Machine-learning estimates, not calculations

| Crystal | Theory | Remark | Result |
|---|---|---|---|
| tetragonal ZnGeAs₂(100) with a cubic KMgF₃(100) overlayer | ML-estimated r²SCAN+rVV10 | - | work of interfacial separation 0.48 J/m² |
| tetragonal Sr₄As₂O(001) with a monoclinic MgWO₄(010) overlayer | ML-estimated r²SCAN+rVV10 | - | work of interfacial separation 1.04 J/m² |
| Zn(0001) on TiC(001) (rock salt structure) | ML-estimated r²SCAN+rVV10 | this method has passed no lab check, and failed one on pairs that react | work of separation (WoS) 1.79 J/m² |
| P-3m1 Ta2C(10-10) on 4H SiC(10-10) | ML-estimated r²SCAN+rVV10 | this method failed a lab check: work of separation | work of interfacial separation 5.12 J/m² |
| cubic MgSe(100) with a cubic Pt(110) overlayer | ML-estimated r²SCAN+rVV10 | this method failed a lab check: work of separation | work of interfacial separation 1.74 J/m² |
| F-43m TaRuSb(110) on I4/mmm Ba2SnO4(001) | ML-estimated r²SCAN+rVV10 | - | work of interfacial separation 1.65 J/m² |
| cubic MgO(100) with a cubic YN(100) overlayer | ML-estimated r²SCAN+rVV10 | - | work of interfacial separation 0.56 J/m² |
| orthorhombic Rh₂S₃(010) with a tetragonal AuBr(001) overlayer | ML-estimated r²SCAN+rVV10 | - | work of interfacial separation 0.25 J/m² |
| P63/mmc Tl(10-11) on P-62m CaAgAs(0001) | ML-estimated r²SCAN+rVV10 | this method failed a lab check: work of separation | work of interfacial separation 0.78 J/m² |
| film of Al₃Sc(111) on Sr₂TiO₄(001) (K2NiF4 structure) | ML-estimated r²SCAN+rVV10 | this method failed a lab check: a work of adhesion's change between two substrates | work of separation (WoS) 0.99 J/m² |
| tetragonal Pt₂Si(112) with a hexagonal Hf₅Si₃(10-10) overlayer | ML-estimated r²SCAN+rVV10 | - | work of interfacial separation 4.1 J/m² |
| Pm-3m SrHg(111) on I4/mcm CuAl2(110) | ML-estimated r²SCAN+rVV10 | - | work of interfacial separation 1.65 J/m² |
| tetragonal Ba₂ZnN₂(110) with a tetragonal GeO₂(110) overlayer | ML-estimated r²SCAN+rVV10 | - | work of interfacial separation 1.03 J/m² |
| monoclinic MoO₂(010) with a hexagonal WN(0001) overlayer | ML-estimated r²SCAN+rVV10 | - | work of interfacial separation 4.29 J/m² |
| TaN(11-20) (P-6m2) with a cubic DyH₂(111) overlayer | ML-estimated r²SCAN+rVV10 | - | work of interfacial separation 2.49 J/m² |
| monoclinic Lu₂WO₆(101) with a W(100) (Pm-3n) overlayer | ML-estimated r²SCAN+rVV10 | this method failed a lab check: work of separation | work of interfacial separation 2.63 J/m² |
| tetragonal Ta₂B(001) with a cubic Ni₃Ge(100) overlayer | ML-estimated r²SCAN+rVV10 | - | work of interfacial separation 6.08 J/m² |
| R-3m Bi3Se4(0001) on R-3m Sb2Te2Se(0001) | ML-estimated r²SCAN+rVV10 | this method failed a lab check: work of separation | work of interfacial separation 0.29 J/m² |
| P-6m2 WC(10-10) on Fm-3m AgCl(100) | ML-estimated r²SCAN+rVV10 | this method failed a lab check: work of separation | work of interfacial separation 1.06 J/m² |
| cubic CoSi(111) with a trigonal TiSe₂(0001) overlayer | ML-estimated r²SCAN+rVV10 | - | work of interfacial separation 1.94 J/m² |
| P63/mcm Ti5Si3(10-10) on F-43m BeSe(110) | ML-estimated r²SCAN+rVV10 | this method failed a lab check: work of separation | work of interfacial separation 1.86 J/m² |
| Ru(0001) on MoN(0001) (δ-MoN structure) | ML-estimated r²SCAN+rVV10 | this method has passed no lab check, and failed one on pairs that react | work of separation (WoS) 3.97 J/m² |
| hexagonal K₃Sb(0001) with a hexagonal Zr(10-11) overlayer | ML-estimated r²SCAN+rVV10 | this method failed a lab check: work of separation | work of interfacial separation 0.87 J/m² |
| cubic MgCu₂(110) with a rhombohedral Bi(01-12) overlayer | ML-estimated r²SCAN+rVV10 | - | work of interfacial separation 1.75 J/m² |
| film of CuZn(110) on MgB₂(10−11) (aluminium diboride structure) | ML-estimated r²SCAN+rVV10 | this method has passed no lab check, and failed one on pairs that react | work of separation (WoS) 2.42 J/m² |
| tetragonal Mo₂N(001) with a tetragonal CrO₂(100) overlayer | ML-estimated r²SCAN+rVV10 | - | work of interfacial separation 2.92 J/m² |
| film of Pt₃Sn(111) on Al₂O₃(11−20) (corundum structure) | ML-estimated r²SCAN+rVV10 | this method failed a lab check: a work of adhesion's change between two substrates | work of separation (WoS) 0.91 J/m² |
| rhombohedral Sb₂TeSe₂(0001) with a tetragonal La₂O₂Te(101) overlayer | ML-estimated r²SCAN+rVV10 | - | work of interfacial separation 0.41 J/m² |
| cubic V₃Sb(110) with a monoclinic TaS₃(10-1) overlayer | ML-estimated r²SCAN+rVV10 | - | work of interfacial separation 3.88 J/m² |
| cubic KMgF₃(110) with a cubic Fe₃Si(110) overlayer | ML-estimated r²SCAN+rVV10 | this method failed a lab check: work of separation | work of interfacial separation 0.8 J/m² |
| P63/mmc Cr2AlC(0001) on I4/mcm Fe2B(101) | ML-estimated r²SCAN+rVV10 | - | work of interfacial separation 5.24 J/m² |
| Fe(110) on ZrN(001) (rock salt structure) | ML-estimated r²SCAN+rVV10 | this method has passed no lab check, and failed one on pairs that react | work of separation (WoS) 2.89 J/m² |